{"compound": "PbPtO3 (lead platinum oxide)", "space_group": "R-3", "system": "(01-12) slab", "method": "ML-r²SCAN+rVV10", "specific surface energy [J m⁻²]": 0.85}